Estimated by a model fitted to DFT

[ML-predicted HSE06] rhombohedral LaAlO3 (space group R-3c), arsenic atom occupying an aluminum lattice site paired with a beryllium interstitial defect: Eb for p-type limit, EF = Ev (positive = bound) = -0.48 eV
[ML-HSE06] cubic Sc2O3, iron atom occupying a scandium lattice site paired with a potassium interstitial defect: Eb for neutral defects (positive = bound) = 3.06 eV